Estimated by a model fitted to DFT

We ran estimated r²SCAN+rVV10 on Pnma SrRuO3(010) on R-3 BiI3(01-12) (remark: this method failed a lab check: work of separation) and found that its ideal work of separation is 1 J/m2.

We ran estimated r²SCAN+rVV10 on Fm-3m TbTe(100) on P63/m Nb3S4(10-10) and found that its ideal work of separation is 1.2 J/m2.

When FeAl3Si2(100) [Pbcn] grown on NdTe(100) [Fm-3m] is calculated with estimated r²SCAN+rVV10, the ideal work of separation is 1.3 J/m2.

When ZrTe2(0001) [P-3m1] grown on CaCrO4(101) [I41/amd] is calculated with estimated r²SCAN+rVV10 (remark: this method failed a lab check: work of separation), the ideal work of separation is 0.3 J/m2.

When PdHg(110) [P4/mmm] grown on NdGa2(10-12) [P6/mmm] is calculated with estimated r²SCAN+rVV10, the ideal work of separation is 2.1 J/m2.

We ran estimated r²SCAN+rVV10 on Rh2S3(100) [Pbcn] grown on LiAlSi(100) [F-43m] and found that its ideal work of separation is 2.6 J/m2.

When NbB2(10-11) [P6/mmm] grown on LaYO3(001) [Pnma] is calculated with estimated r²SCAN+rVV10 (remark: this method failed a lab check: work of separation), the ideal work of separation is 1.6 J/m2.

We ran estimated r²SCAN+rVV10 on TiTc(100) [Pm-3m] grown on WN(10-10) [P-6m2] and found that its ideal work of separation is 3.5 J/m2.

We ran estimated r²SCAN+rVV10 on Al(111) [Fm-3m] grown on RhSi(100) [P213] and found that its ideal work of separation is 2.5 J/m2.

We ran estimated r²SCAN+rVV10 on Cs(100) [Im-3m] grown on BaZrO3(100) [Pm-3m] (remark: this method failed a lab check: work of separation) and found that its ideal work of separation is 0.5 J/m2.

We ran estimated r²SCAN+rVV10 on PaAs2(001) [P4/nmm] grown on Nb2AlC(0001) [P63/mmc] and found that its ideal work of separation is 3.3 J/m2.

We ran estimated r²SCAN+rVV10 on V3B2(201) [P4/mbm] grown on Hf(0001) [P63/mmc] and found that its ideal work of separation is 4.9 J/m2.

When TiRe(111) [Pm-3m] grown on Mn2Au(103) [I4/mmm] is calculated with estimated r²SCAN+rVV10, the ideal work of separation is 3.6 J/m2.

When Cmcm HfGe2(010) on P-43m Cu3VS4(110) is calculated with estimated r²SCAN+rVV10 (remark: this method failed a lab check: work of separation), the ideal work of separation is 1.2 J/m2.

When TaRuSb(110) [F-43m] grown on In4Sn3O12(001) [P-1] is calculated with estimated r²SCAN+rVV10, the ideal work of separation is 2.4 J/m2.

When Co(0001) [P63/mmc] grown on ZrO2(001) [P42/nmc] is calculated with estimated r²SCAN+rVV10 (remark: this method failed a lab check: work of separation), the ideal work of separation is 1.4 J/m2.

When YB6(110) [Pm-3m] grown on Bi2Ru2O7(110) [Fd-3m] is calculated with estimated r²SCAN+rVV10, the ideal work of separation is 2.7 J/m2.

We ran estimated r²SCAN+rVV10 on P42/mnm RuO2(100) on Cmc21 BaMgF4(010) (remark: this method failed a lab check: work of separation) and found that its ideal work of separation is 0.4 J/m2.

We ran estimated r²SCAN+rVV10 on RuO2(101) [P42/mnm] grown on Bi2O2Se(112) [I4/mmm] (remark: this method failed a lab check: work of separation) and found that its ideal work of separation is 0.7 J/m2.

When Ti3Se4(10-10) [P63/m] grown on RbPrSe2(10-14) [R-3m] is calculated with estimated r²SCAN+rVV10 (remark: this method failed a lab check: work of separation), the ideal work of separation is 0.9 J/m2.

We ran estimated r²SCAN+rVV10 on I4/mcm Hf2Si(001) on Immm Nb3B4(001) and found that its ideal work of separation is 4.8 J/m2.

We ran estimated r²SCAN+rVV10 on CuS(0001) [P63/mmc] grown on YCu5(0001) [P6/mmm] and found that its ideal work of separation is 2.5 J/m2.

We ran estimated r²SCAN+rVV10 on Ga(111) [Cmce] grown on Rb2SnCl6(111) [Fm-3m] (remark: this method failed a lab check: work of separation) and found that its ideal work of separation is 0.5 J/m2.

When W(111) [Pm-3n] grown on Mo3Ga(111) [Pm-3n] is calculated with estimated r²SCAN+rVV10, the ideal work of separation is 6.7 J/m2.